ML estimates for real and hypothetical materials:

## hexagonal MgB2(10-11) on top of cubic AlSb(110)
ML-r2SCAN+rVV10 with HSE06 band edges results
remark: this method failed a lab check
n-type barrier height: 0.98 eV

## cubic TiN(100) on top of tetragonal Ag2BaGeS4(001)
ML-r2SCAN+rVV10 with HSE06 band edges results
remark: this method failed a lab check
n-type barrier height: -0.05 eV

## Pa-3 PdAs2(100) on P63/mmc YSF(0001)
ML-r2SCAN+rVV10 with HSE06 band edges results
remark: this method failed a lab check
n-type barrier height: 1.57 eV

## Fm-3m Pt(100) on Pmna PdP2O6(210)
ML-r2SCAN+rVV10 with HSE06 band edges results
remark: this method failed a lab check
n-type barrier height: 2.59 eV

## monoclinic NbAs2(001) on top of cubic CdS(110)
ML-r2SCAN+rVV10 with HSE06 band edges results
remark: this method failed a lab check
n-type barrier height: 0.18 eV

## trigonal Ta2C(0001) on top of trigonal La2O2S(0001)
ML-r2SCAN+rVV10 with HSE06 band edges results
remark: this method failed a lab check
n-type barrier height: 0.73 eV

## Cmcm Pd3S(001) on R3m GeTe(11-20)
ML-r2SCAN+rVV10 with HSE06 band edges results
remark: this method failed a lab check
n-type barrier height: 0.69 eV

## cubic LaMg(100) on top of orthorhombic Sc2S3(001)
ML-r2SCAN+rVV10 with HSE06 band edges results
remark: this method failed a lab check
n-type barrier height: 0.11 eV

## cubic YSe(100) on top of cubic BaZrO3(100), coincidence cell 2
ML-r2SCAN+rVV10 with HSE06 band edges results
remark: this method failed a lab check
n-type barrier height: 0.08 eV

## tetragonal In(101) on top of orthorhombic TaVO5(010)
ML-r2SCAN+rVV10 with HSE06 band edges results
remark: this method failed a lab check
n-type barrier height: -0.01 eV

## P6/mmm BaAg5(0001) on P-31m Li2ZrF6(10-10)
ML-r2SCAN+rVV10 with HSE06 band edges results
remark: this method failed a lab check
n-type barrier height: 1.39 eV

## hexagonal Ti3AlC2(0001) on top of cubic SrO(100)
ML-r2SCAN+rVV10 with HSE06 band edges results
remark: this method failed a lab check
n-type barrier height: 0.40 eV

## cubic Al(100) on top of tetragonal ZnSiAs2(110), coincidence cell 2
ML-r2SCAN+rVV10 with HSE06 band edges results
remark: this method failed a lab check
n-type barrier height: 0.92 eV

## I4/mmm Y2BiO2(001) on P63/mmc Al5C3N(0001)
ML-r2SCAN+rVV10 with HSE06 band edges results
remark: this method failed a lab check
n-type barrier height: 0.46 eV

## hexagonal LiPd(10-11) on top of rhombohedral MgB9N(0001)
ML-r2SCAN+rVV10 with HSE06 band edges results
remark: this method failed a lab check
n-type barrier height: 1.18 eV

## cubic Nb(110) on top of monoclinic CuNbO3(110)
ML-r2SCAN+rVV10 with HSE06 band edges results
remark: this method failed a lab check
n-type barrier height: 0.42 eV